Estimates, from a fitted model

# ML-estimated band gap [eV]; ML-estimated thermal conductivity [W/(m K)]; ML-estimated melting point [kelvin]; ML-estimated linear thermal expansion coefficient [10⁻⁶ K⁻¹]
FeAgTe0.2Se1.8, 0.33, 1.3, 980, 11.2
Rb4Y2Cr5Co3S17, 0.91, 1.4, 1400, 15.7
CuGa0.45In0.55Te2, 1.12, 3.7, 1100, 9.5
RuSi₀.₃₆Ge₀.₆₄, 0.21, 5.8, 1800, 9.4
CsZn₂B₀.₃Al₀.₇F₂O₃, 5.85, 2.0, 1300, 13.5
Al₃(Sb₂₅C₄)₂, 0.45, 1.5, 740, 13.5
Sn₄NBr₆, 2.45, 0.54, 560, 26.3
In₂Se₂.₉₇S₀.₀₃, 1.73, 1.2, 1100, 11.6